Task: estimate the ML-r2SCAN with spin–orbit coupling result for lithium thallium gallium fluoride (LiTl2GaF6) (space group Fm-3m, No. 225).
Answer: linear spin-splitting coefficient of the conduction band 0.0000 eV Å

Q: What does ML-r2SCAN with spin–orbit coupling give for Ca3BiS3Cl3 (space group Pnma, No. 62)?
A: The linear spin-splitting coefficient of the conduction band is 0.0000 eV Å.

Q: What does ML-r2SCAN with spin–orbit coupling give for Ge16H14Se4 (space group P-1, No. 2)?
A: The linear spin-splitting coefficient of the conduction band is 0.0000 eV Å.

Q: What does ML-r2SCAN with spin–orbit coupling give for barium indium phosphide (Ba3In2P4) (space group C2/c, No. 15)?
A: The linear spin-splitting coefficient of the conduction band is 0.0000 eV Å.

Q: What does ML-r2SCAN with spin–orbit coupling give for Ni2ScFeO5 (space group Imma)?
A: The linear spin-splitting coefficient of the conduction band is 0.0000 eV Å.

Task: estimate the ML-r2SCAN with spin–orbit coupling result for KHgBF6 (space group P-31c, No. 163).
Answer: linear spin-splitting coefficient of the conduction band 0.0000 eV Å

Task: estimate the ML-r2SCAN with spin–orbit coupling result for C2H4B8O2Cs2 (space group P21/c).
Answer: linear spin-splitting coefficient of the conduction band 0.0000 eV Å

Task: estimate the ML-r2SCAN with spin–orbit coupling result for AgDyOSe (space group P4/nmm).
Answer: linear spin-splitting coefficient of the conduction band 0.0000 eV Å

Task: estimate the ML-r2SCAN with spin–orbit coupling result for C32Li26Zr2 (space group P-1).
Answer: linear spin-splitting coefficient of the conduction band 0.0000 eV Å

Task: estimate the ML-r2SCAN with spin–orbit coupling result for Na2Bi(ClO4)5 (space group P-1, No. 2).
Answer: linear spin-splitting coefficient of the conduction band 0.0000 eV Å

Q: What does ML-r2SCAN with spin–orbit coupling give for ZrBr4 (zirconium tetrabromide) (space group C2/c, No. 15)?
A: The linear spin-splitting coefficient of the conduction band is 0.0000 eV Å.

Q: What does ML-r2SCAN with spin–orbit coupling give for strontium tantalum oxide (Sr4Ta2O9) (space group P-3c1, No. 165)?
A: The linear spin-splitting coefficient of the conduction band is 0.0000 eV Å.

Task: estimate the ML-r2SCAN with spin–orbit coupling result for AgAsS (space group Pnma, No. 62).
Answer: linear spin-splitting coefficient of the conduction band 0.0000 eV Å

Task: estimate the ML-r2SCAN with spin–orbit coupling result for cerium cadmium iodide (CeCdI6) (space group P-31m, No. 162).
Answer: linear spin-splitting coefficient of the conduction band 0.0000 eV Å

Task: estimate the ML-r2SCAN with spin–orbit coupling result for Ra5CaY2Al3F27 (space group P1, No. 1).
Answer: linear spin-splitting coefficient of the conduction band 0.0648 eV Å

Task: estimate the ML-r2SCAN with spin–orbit coupling result for KUO2(NO3)3 (space group C2/c).
Answer: linear spin-splitting coefficient of the conduction band 0.0000 eV Å

Q: What does ML-r2SCAN with spin–orbit coupling give for YBi3W2O12 (space group C2/c)?
A: The linear spin-splitting coefficient of the conduction band is 0.0000 eV Å.

Q: What does ML-r2SCAN with spin–orbit coupling give for ZnIn2Te2Se2 (space group C2, No. 5)?
A: The linear spin-splitting coefficient of the conduction band is 0.3055 eV Å.

Task: estimate the ML-r2SCAN with spin–orbit coupling result for Cu24H26N4O4 (space group P-1, No. 2).
Answer: linear spin-splitting coefficient of the conduction band 0.0000 eV Å

Task: estimate the ML-r2SCAN with spin–orbit coupling result for tetragonal double perovskite barium holmium tantalate.
Answer: linear spin-splitting coefficient of the conduction band 0.0000 eV Å

Q: What does ML-r2SCAN with spin–orbit coupling give for K2TaF7 (potassium heptafluorotantalate) (space group Pnma, No. 62)?
A: The linear spin-splitting coefficient of the conduction band is 0.0000 eV Å.

Q: What does ML-r2SCAN with spin–orbit coupling give for Y3O4Br (space group Cmcm, No. 63)?
A: The linear spin-splitting coefficient of the conduction band is 0.0000 eV Å.

Task: estimate the ML-r2SCAN with spin–orbit coupling result for KHTeO3 (space group P-1, No. 2).
Answer: linear spin-splitting coefficient of the conduction band 0.0000 eV Å

Task: estimate the ML-r2SCAN with spin–orbit coupling result for Li6Sc3Ta3Pb6N14 (space group Cm, No. 8).
Answer: linear spin-splitting coefficient of the conduction band 0.4209 eV Å

Task: estimate the ML-r2SCAN with spin–orbit coupling result for strontium gallium palladium fluoride (Sr3GaPdF11) (space group P-1, No. 2).
Answer: linear spin-splitting coefficient of the conduction band 0.0000 eV Å

Task: estimate the ML-r2SCAN with spin–orbit coupling result for MgZn3In6Se7O6 (space group P-1, No. 2).
Answer: linear spin-splitting coefficient of the conduction band 0.0000 eV Å

Task: estimate the ML-r2SCAN with spin–orbit coupling result for cesium chromium selenide (Cs4CrSe4) (space group P4_2/nmc, No. 137).
Answer: linear spin-splitting coefficient of the conduction band 0.0000 eV Å

Task: estimate the ML-r2SCAN with spin–orbit coupling result for FrTa(AsO4)2 (space group C2/m, No. 12).
Answer: linear spin-splitting coefficient of the conduction band 0.0000 eV Å

Q: What does ML-r2SCAN with spin–orbit coupling give for Cs2TeBr2F4 (space group P-1, No. 2)?
A: The linear spin-splitting coefficient of the conduction band is 0.0000 eV Å.

Task: estimate the ML-r2SCAN with spin–orbit coupling result for Ba3Sr3Sb2N2 (space group P63/mmc).
Answer: linear spin-splitting coefficient of the conduction band 0.0000 eV Å

Task: estimate the ML-r2SCAN with spin–orbit coupling result for cadmium rhodium oxide (CdRh2O4) (space group Fd-3m, No. 227).
Answer: linear spin-splitting coefficient of the conduction band 0.0000 eV Å

Q: What does ML-r2SCAN with spin–orbit coupling give for C6H12Li2O12Se2 (space group P-1, No. 2)?
A: The linear spin-splitting coefficient of the conduction band is 0.0000 eV Å.